FGdS in P4/nmm by ML-r2SCAN (remark: without LO-TO splitting) → highest phonon wavenumber at q = 0 (without LO–TO splitting) 358 cm-1
HLiMnO5S in P21/c by ML-r2SCAN+U (remark: without LO-TO splitting) → highest phonon wavenumber at q = 0 (without LO–TO splitting) 3619 cm-1
CdHfTa2O8 in C2/c by ML-HSE06 (remark: without LO-TO splitting) → highest phonon wavenumber at q = 0 (without LO–TO splitting) 872 cm-1
pyrochlore Dy2O7Ru2 by ML-PBEsol+U (remark: without LO-TO splitting) → highest phonon wavenumber at q = 0 (without LO–TO splitting) 706 cm-1